Predictions of a model fitted to DFT for known or invented materials (not first-principles results)

At the ML-r2SCAN+rVV10 with HSE06 band edges level, tetragonal GeO<sub>2</sub>(110) covered by trigonal MgBe<sub>2</sub>N<sub>2</sub>(10-11), coincidence cell 3 shows a barrier height for holes going from the film to the substrate of 2.95 eV.
At the ML-r²SCAN level, a neutral oxygen vacancy defect (VO) in monoclinic KAsP<sub>2</sub>O<sub>6</sub>(P<sub>2</sub>O<sub>7</sub>) in P2<sub>1</sub>/c (O-rich regime) shows a defect formation energy of 2.39 eV.
At the ML-r2SCAN+rVV10 level, triclinic MgZnRu<sub>4</sub>O<sub>10</sub> in P-1 shows a bulk elastic modulus of 177 GPa.
At the ML-r2SCAN+rVV10 level, monoclinic SbBiSe<sub>3</sub>(113) surface in P2<sub>1</sub>/m (from the bulk band edges) shows an E<sub>vac</sub> − E<sub>VBM</sub> of 5.29 eV.